These calculated values have been blurred a little, so none is exact.

Approximate r²SCAN puts the change in the band offsets of Al0.25Ga0.75N relative to GaN for Sb in place of N at the interface of Al0.25Ga0.75N on GaN(0001) (0.71×10¹⁴ per cm²) at about -0.08 eV.
In this work, the change in the band offsets of In0.25Ga0.75N relative to GaN for substitutional Zn on the Ga or In site at the In0.25Ga0.75N/GaN(0001) heterointerface (2.85×10¹⁴/cm²) at the approximate HSE06 level is about 0.16 eV.
We consider B incorporated on the Ga sublattice at the InAs-on-GaSb(001) interface (1.33×10¹⁴/cm²), for which the approximate r²SCAN change in the band offsets of InAs relative to GaSb is about 0.0 eV.
In approximate r²SCAN, the change in the band offsets of In0.25Ga0.75N relative to GaN associated with substitutional Al on the Ga or In site at the In0.25Ga0.75N/GaN(0001) heterointerface (0.71×10¹⁴/cm²) is about 0.0 eV.
Note that the approximate HSE06 change in the band offsets of In0.5Al0.5P relative to In0.5Ga0.5P for interstitial H at the In0.5Al0.5P/In0.5Ga0.5P(001) interface (1.55×10¹⁴/cm²) is -0.03 eV.
Within approximate HSE06, the change in the band-edge discontinuities (Ge side minus Si side) for interstitial oxygen at the interface of germanium grown on (110)-oriented silicon (1.59×10¹⁴/cm²) comes to about 0.0 eV.
If approximate r²SCAN is used for Sn substituting for Ge or Si at the Si0.75Ge0.25/Si(110) heterointerface (1.19×10¹⁴/cm²) (remark: the alloy is an ordered stand-in), the resulting change in the band discontinuities (Si0.75Ge0.25 minus silicon) is 0.0 eV.
